Machine-learning estimates, not calculations

Compound; Theory; Remark; Work per unit area to separate the interface into two free surfaces [J/m^2]
orthorhombic BaSiO3 (001)/orthorhombic SrZnO2 (001); estimated r2SCAN+rVV10; -; 1.38
cubic LaSb (100)/monoclinic Ta2Se3 (10-1); estimated r2SCAN+rVV10; -; 0.6
fcc Ag (111)/monoclinic PbTi3O7 (001); estimated r2SCAN+rVV10; this method failed a lab check: work of separation; 0.78
tetragonal ZrO2 (001)/cubic PbSe (110); estimated r2SCAN+rVV10; -; 0.54